| Compound | Space group | System | Functional | Remark | Result |
|---|---|---|---|---|---|
| FeAs$_4$ | #20 | interstitial manganese atom (Mn$_{\mathrm{i}}$), Δμ at the growth limit of lowest defect ΔH$_f$ | ML-r²SCAN with HSE06 band edges | further charges may be stable | formation energy with Fermi level in mid gap 2.23 eV |
| monoclinic Ga$_4$GeO$_8$ (001)/hexagonal MoSe$_2$ (0001) heterostructure | - | - | ML-r²SCAN+rVV10 with HSE06 band edges | - | valence offset (film less substrate) -3.53 eV |
| AlLaO$_3$ | #12 | - | ML-r²SCAN, quasi-harmonic to first order | - | mean linear thermal expansion at 300 K by r2SCAN 6.4 10⁻⁶/K |
| Sn$_2$In$_6$Sr$_3$Ba$_3$ | #10 | - | ML-r²SCAN | - | formation energy -0.62 eV per atom |